PrNdTe2 (P4/mmm, tetragonal) by ML-r²SCAN+rVV10 => unscreened plasma energy (minimum over polarisation directions) 5.56 eV